Values estimated by a neural network for known or invented materials.

When a (102)-oriented Os4Au8S3 surface in P-421c is calculated with ML-BEEF-vdW, on RPBE's structures, the E_ads of OH (BEEF-vdW) is -0.15 eV.

When Fe on InP(001) is calculated with ML-DFT (r2SCAN), the interface energy E_int is 2.51 J m⁻².

When Zr2Ag on β-Ga2O3(100) is calculated with ML-r2SCAN with HSE06 band edges (remark: this method failed a lab check), the electron injection barrier is 0.06 eV.

When crystalline HfRe on amorphous Al2O3 with 7 O/nm² between them is calculated with ML-DFT (r2SCAN) (remark: a learned potential made the glass; this method failed a lab check), the effective work function (EWF) is 3.86 eV.